Machine-learning estimates, not calculations

A complex of I replacing a N atom and an extra, interstitial F atom in h-BN [P63/mmc] was studied in ML-HSE06, where its binding energy of the complex formed via I_N(0) + F_i(-1) → I_N–F_i(-1) equals 1.16 eV.
Within ML-HSE06, silver substituting for zinc paired with gallium on the indium site in crystalline InGaZnO4, with Ga and Zn ordered in rows is found to have a stabilization energy of the pair in Ag_Zn(+1) + Ga_In(0) → Ag_Zn–Ga_In(+1) of 0.14 eV.
The La_Ga-V_Ga pair in wurtzite GaN was studied in estimated HSE06, where its stabilization energy of the pair in La_Ga(0) + v_Ga(-1) → La_Ga–v_Ga(-1) equals 1.12 eV.
A complex of substitutional Ag on the In site and the Ga_O substitutional defect at nearest-neighbour separation in bixbyite In2O3 [Ia-3] was studied in estimated HSE06, where its binding energy when E_F lies at the conduction band's bottom equals 1.35 eV.
Indium at a molybdenum site next to a beryllium interstitial in 2H-MoS2 [P63/mmc] was studied in ML-estimated HSE06, where its binding energy (positive if they attract) (Fermi level at the valence band's top) equals 1.39 eV.
A missing gallium atom beside lithium on the gallium site in cubic GaP was studied in ML-predicted HSE06, where its pair binding energy at total charge -1 equals 0.98 eV.
Within surrogate HSE06, the nearest-neighbour configuration of the Mg-on-Si substitution and the Cu interstitial in quartz (SiO2) [P3221] is found to have a binding energy for Mg_Si(-1) + Cu_i(+1) → Mg_Si–Cu_i(0) of 2.7 eV.
Within ML-estimated HSE06, a single W vacancy paired with Hf at a site normally held by W at nearest-neighbour distance in tungstenite (WS2) [P63/mmc] is found to have a pair binding energy (Hf_W(-1) + v_W(-1) → Hf_W–v_W(-2)) of 0.83 eV.
Within ML-HSE06, tungsten on the zirconium site next to an extra, interstitial fluorine atom in baddeleyite (ZrO2) is found to have a binding energy of the neutral pair of 2.6 eV.
Ag in place of one Si atom paired with interstitial Fe in silicon was studied in estimated HSE06, where its energy released by the reaction Ag_Si(-1) + Fe_i(0) → Ag_Si–Fe_i(-1) equals 1.15 eV.
The Y_Al-N_i complex in rhombohedral LaAlO3 [R-3c] was studied in ML-predicted HSE06, where its binding energy associated with Y_Al(+1) + N_i(+3) → Y_Al–N_i(+4) equals 0.18 eV.
A nearest-neighbor pair of Zn on the Al site and S replacing an O atom in theta-Al2O3 [C2/m] was studied in ML-estimated HSE06, where its Fermi-level-dependent binding energy at the valence band's top equals 2.54 eV.
The Al_Zn-Si_Se pair in zinc-blende ZnSe [F-43m] was studied in ML-predicted HSE06, where its binding energy (positive if they attract) (Fermi level at the conduction band's bottom) equals 1.22 eV.
Y on Zr's site next to interstitial Li in HfZrO4 [Pc] (an ordered alloy) was studied in ML-predicted HSE06, where its fixed-charge binding energy (q = +1) equals 0.1 eV.
Within surrogate HSE06, a Cu atom occupying a Hf site paired with interstitial Cu in baddeleyite-type HfO2 is found to have a binding energy when E_F lies at the conduction band's bottom of 0.32 eV.
Within estimated HSE06, Be on Ga's site next to interstitial Co in monoclinic Ga2O3 is found to have a binding energy for Be_Ga(0) + Co_i(+2) → Be_Ga–Co_i(+2) of 1.05 eV.